# Output of a DFT surrogate for possibly hypothetical materials (not first-principles results)

crystal & space group & case & method & median lifetime (heat carriers) [ps] \\
\hline
ordered Al$_{3.5}$Ga$_{1.5}$BAs$_{6}$ & P-43m & at a temperature of 300 K & ML-r²SCAN+rVV10 & 103 \\
CaGa$_{2}$O$_{4}$ & P4$_{1}$ & at a temperature of 300 K & ML-r²SCAN & 7.6 \\
ThHSeI & R3m & at a temperature of 300 K & ML-r²SCAN+rVV10 & 27.0 \\
Pb$_{2}$FeScO$_{5}$ & Cmc2$_{1}$ & at a temperature of 300 K & ML-r²SCAN+U & 7.8 \\
MgCl$_{2}$ & Pnnm & at a temperature of 300 K & ML-r²SCAN+rVV10 & 3.67 \\
Mg3Fe2Ni9C14O43 & R32 & at 300 K & ML-r²SCAN+U & 6.5 \\
K6Sr8Ti2Te15 & P-1 & at 300 K & ML-r²SCAN+rVV10 & 12.0 \\
ordered In$_{2}$HgTe$_{1.6}$S$_{2.4}$ & P-1 & at a temperature of 300 K & ML-r²SCAN & 14.8 \\
Ag$_{2}$MnSiS$_{4}$ & Pmn2$_{1}$ & at a temperature of 300 K & ML-r²SCAN & 12.3 \\
Na$_{2}$Sn$_{4}$GePd$_{3}$O$_{17}$ & P-1 & at a temperature of 300 K & ML-r²SCAN & 9.6 \\
Sr$_{2}$GaSb$_{4}$Mo$_{3}$O$_{16}$ & P-1 & at a temperature of 300 K & ML-r²SCAN+rVV10 & 11.0 \\
LaAl$_{2}$O$_{4}$F & Pbca & at a temperature of 300 K & ML-r²SCAN & 3.45 \\
Sc3GaO6 & P21/m & at 300 K & ML-r²SCAN & 6.5 \\
Bi2NiInO6 & R3 & at 300 K & ML-r²SCAN+U & 19.4 \\
SnAl$_{2}$SeS$_{3}$ & P1 & at a temperature of 300 K & ML-r²SCAN & 21.1 \\
LuCuO$_{3}$ & P2$_{1}$2$_{1}$2$_{1}$ & at a temperature of 300 K & ML-r²SCAN+U & 20.4 \\
CuSbAsO$_{6}$ & P-31c & at a temperature of 300 K & ML-r²SCAN+U & 8.3 \\
Ti$_{2}$MgMnO$_{6}$ & P-1 & at a temperature of 300 K & ML-r²SCAN+U & 7.9 \\
ordered Sc$_{0.5}$Al$_{0.5}$N & Pmc2$_{1}$ & at a temperature of 300 K & ML-r²SCAN & 15.1 \\
TlGaS2 & C2/c & at 300 K & ML-r²SCAN+rVV10 & 1.76 \\
Cd2GeSiP4 & I-4 & at 300 K & ML-r²SCAN & 128 \\
AgInW$_{2}$O$_{8}$ & P2/c & at a temperature of 300 K & ML-r²SCAN & 6.2 \\
Pr$_{4}$Ge$_{3}$IrO$_{14}$ & Fd-3m & at a temperature of 300 K & ML-r²SCAN & 14.8 \\
Ag$_{2}$AuPSe$_{4}$ & Pmn2$_{1}$ & at a temperature of 300 K & ML-r²SCAN & 4.6 \\